formula & symmetry & system & functional & remark & result \\
\hline
Ag & Fm-3m & dilute Mo solute & ML-r2SCAN meta-GGA & - & impurity solution energy relative to its pure element 2.63 eV \\
Ru$_{15}$PdIn$_{15}$ & Pc, monoclinic & - & ML-r2SCAN meta-GGA & - & B$_0$ 165 GPa \\
TaSbOsPd$_4$Pt$_4$ & R32, rhombohedral & - & ML-r2SCAN meta-GGA & - & estimated E$_g$ 0.00 eV \\
MgS/ZnS$_{0.5}$Te$_{0.5}$ interface, (001) orientation, at the in-plane lattice constant of ZnSe & - & - & ML-HSE06 + spin-orbit coupling & this method failed a lab check & band offset CBM(ZnS$_{0.5}$Te$_{0.5}$) − CBM(MgS) -0.17 eV \\
Sc24In15Co8Ge7Rh11 & Cm & - & ML-r2SCAN meta-GGA & - & E$_f$ -0.69 eV atom⁻¹ \\
AlGa$_3$Sb$_4$ & P$\bar{4}$3m, cubic & Ga-site Si & ML-r²SCAN+rVV10 with HSE06 band edges & further charges may be stable & charge-state transition level (1+/0) referenced to the VBM 1.02 eV \\
LaGaO$_3$ (lanthanum gallium oxide) & R$\bar{3}$c, rhombohedral & Ga-site Si, in the growth that favours it most & ML-r²SCAN with HSE06 band edges & further charges may be stable & formation energy with the Fermi level at midgap 0.37 eV \\
Ta$_2$Ba$_5$O$_9$Cl$_2$ & P6$_3$/mmc, hexagonal & at 300 K & ML-r2SCAN meta-GGA & - & isotopically pure lattice thermal conductivity 1.27 W/m·K \\
KGa$_3$Ni$_3$P$_{12}$Rh$_3$ & P$\bar{1}$, triclinic & - & ML-r²SCAN+rVV10 & - & estimated E$_g$ 0.00 eV \\
K20Pa3Ta2O25 & P-1 & (01-1) surface, from the bulk band edges & ML-r2SCAN meta-GGA & - & IP 3.52 eV \\
Cr(110)/1L-InSe contact & - & - & ML-r²SCAN+rVV10 & - & unrelaxed work of adhesion 4.02 J m-2 \\
La$_{0.56}$Si$_{0.23}$Al$_{0.21}$O$_{1.175}$N$_{0.294}$ glass & - & - & an ML model of a learned potential & - & dens. 5.04 g cm⁻³ \\
TlCoCl3 & Pbca & - & ML-r²SCAN+U+rVV10 & - & conduction-band effective mass 28 m₀ \\
KLiSO$_4$ (potassium lithium sulphate) & Pna2$_1$, orthorhombic & - & ML-r2SCAN meta-GGA & - & E$_f$ -2.08 eV atom⁻¹ \\
Cu$_2$CdSiTe$_4$(001) on a MgI$_2$(0001) substrate & - & - & ML-r²SCAN+rVV10 with HSE06 band edges & - & band offset VBM(Cu$_2$CdSiTe$_4$) − VBM(MgI$_2$) 2.39 eV \\
Cd$_2$ScHo$_3$S$_8$ & P2$_1$, monoclinic & - & ML-r²SCAN, quasi-harmonic to first order & - & average linear CTE at 300 K (r2SCAN) 7.7 ppm/°C \\